# Properties predicted by machine learning for possibly hypothetical materials

Calculations on the (103) surface of Sr2CaSn9 [P4/mmm] with ML-r2SCAN yield a surface energy σ of 0.5 J/m2.